Machine-learning estimates, not calculations

A defect pair of a lanthanum-on-hafnium substitution and a hafnium monovacancy in polar orthorhombic HfO₂ (Pca2₁) was studied in estimated HSE06 hybrid DFT (remark: shallow levels aren't counted), where its (2-/3-) thermodynamic transition level above the valence band edge equals 1.99 eV.

Within ML-HSE06 hybrid DFT, interstitial H next to interstitial Mn in monoclinic ZrO2 (P21/c) (remark: shallow levels aren't counted) is found to have a (5+/4+) thermodynamic transition level above the valence band edge of 1.09 eV.

A defect pair of a nitrogen-on-oxygen substitution and vanadium in an interstitial position in hexagonal La₂O₃ was studied in ML-HSE06 hybrid DFT (remark: shallow levels aren't counted), where its (5+/4+) thermodynamic transition level above the valence band edge equals 1.28 eV.

A defect pair of gallium on the nitrogen site and a sodium-on-gallium substitution in alpha-GaN was studied in surrogate HSE06 hybrid DFT (remark: shallow levels aren't counted), where its (-/2-) thermodynamic transition level above the valence band edge equals 3.11 eV.

A defect pair of silicon on the nitrogen site and an yttrium-on-silicon substitution in β-Si₃N₄ (P6₃/m) was studied in surrogate HSE06 hybrid DFT (remark: shallow levels aren't counted), where its (0/2-) thermodynamic transition level above the valence band edge equals 3.94 eV.

Within surrogate HSE06 hybrid DFT, a defect pair of hydrogen in an interstitial position and oxygen in an interstitial position in zinc-blende GaP (remark: shallow levels aren't counted) is found to have a (+/-) thermodynamic transition level above the valence band edge of 1.4 eV.

A defect pair of a hafnium-on-aluminum substitution and nitrogen in an interstitial position in α-Al₂O₃ was studied in estimated HSE06 hybrid DFT (remark: shallow levels aren't counted), where its (+/0) thermodynamic transition level above the valence band edge equals 2.73 eV.

Ti on Mg's site next to Zr on Mg's site in MgO (Fm-3m) was studied in estimated HSE06 hybrid DFT (remark: shallow levels aren't counted), where its (0/-) thermodynamic transition level above the valence band edge equals 6.47 eV.

A defect pair of a lanthanum-on-indium substitution and a nitrogen-on-oxygen substitution in bixbyite In₂O₃ was studied in ML-estimated HSE06 hybrid DFT (remark: shallow levels aren't counted), where its (0/-) thermodynamic transition level above the valence band edge equals 2.05 eV.

Within ML-predicted HSE06 hybrid DFT, a defect pair of a calcium-on-boron substitution and a germanium-on-boron substitution in c-BN (remark: shallow levels aren't counted) is found to have a (+/0) thermodynamic transition level above the valence band edge of 0.79 eV.

Within ML-estimated HSE06 hybrid DFT, a defect pair of an arsenic-on-sulfur substitution and vanadium in an interstitial position in 2H-MoS₂ (remark: shallow levels aren't counted) is found to have a (+/0) thermodynamic transition level above the valence band edge of 1.2 eV.

Cr on Si's site next to interstitial N in 3C-SiC (F-43m) was studied in ML-predicted HSE06 hybrid DFT (remark: shallow levels aren't counted), where its (+/0) thermodynamic transition level above the valence band edge equals 0.98 eV.

A defect pair of a carbon-on-aluminum substitution and a sulfur-on-nitrogen substitution in w-AlN was studied in ML-HSE06 hybrid DFT (remark: shallow levels aren't counted), where its (0/-) thermodynamic transition level above the valence band edge equals 4.33 eV.

A defect pair of a boron-on-zinc substitution and a tellurium-on-oxygen substitution in ZnGaInO₄ (P2/m) (an ordered alloy) was studied in surrogate HSE06 hybrid DFT (remark: shallow levels aren't counted), where its (5+/3+) thermodynamic transition level above the valence band edge equals 0.3 eV.

Within surrogate HSE06 hybrid DFT, a defect pair of an aluminum-on-silicon substitution and hydrogen in an interstitial position in α-quartz SiO₂ (P3₂21) (remark: shallow levels aren't counted) is found to have a (+/0) thermodynamic transition level above the valence band edge of 0.15 eV.

A defect pair of an arsenic-on-oxygen substitution and a scandium-on-aluminum substitution in rhombohedral AlLaO₃ (R3̄c) was studied in estimated HSE06 hybrid DFT (remark: shallow levels aren't counted), where its (0/-) thermodynamic transition level above the valence band edge equals 2.56 eV.

Within ML-estimated HSE06 hybrid DFT, a defect pair of a selenium-on-oxygen substitution and a silicon monovacancy in sinoite (Si₂N₂O) (remark: shallow levels aren't counted) is found to have a (3+/2+) thermodynamic transition level above the valence band edge of 0.6 eV.

Within estimated HSE06 hybrid DFT, Sr on Y's site next to interstitial Ni in cubic Y2O3 (Ia-3) (remark: shallow levels aren't counted) is found to have a (2+/+) thermodynamic transition level above the valence band edge of 0.95 eV.

A defect pair of beryllium in an interstitial position and a silicon interstitial in Si-I was studied in estimated HSE06 hybrid DFT (remark: shallow levels aren't counted), where its (2+/+) thermodynamic transition level above the valence band edge equals 0.36 eV.

A defect pair of a phosphorus-on-zirconium substitution and an oxygen interstitial in ordered Hf₀.₅Zr₀.₅O₂ (Pc) (an ordered alloy) was studied in ML-estimated HSE06 hybrid DFT (remark: shallow levels aren't counted), where its (+/-) thermodynamic transition level above the valence band edge equals 2.06 eV.

A defect pair of a boron-on-beryllium substitution and a barium-on-beryllium substitution in wurtzite BeO was studied in ML-predicted HSE06 hybrid DFT (remark: shallow levels aren't counted), where its (+/-) thermodynamic transition level above the valence band edge equals 7.17 eV.

Within ML-estimated HSE06 hybrid DFT, a defect pair of an indium-on-germanium substitution and chromium in an interstitial position in alpha-quartz GeO₂ (remark: shallow levels aren't counted) is found to have a (0/-) thermodynamic transition level above the valence band edge of 4.85 eV.

Within ML-estimated HSE06 hybrid DFT, a defect pair of a chlorine-on-oxygen substitution and a gallium-on-oxygen substitution in rutile (TiO₂) (remark: shallow levels aren't counted) is found to have a (2+/+) thermodynamic transition level above the valence band edge of 2.33 eV.

Within ML-predicted HSE06 hybrid DFT, Mg on Hf's site next to Se on O's site in HfSiO4 (I41/amd) (remark: shallow levels aren't counted) is found to have a (4+/2+) thermodynamic transition level above the valence band edge of 0.42 eV.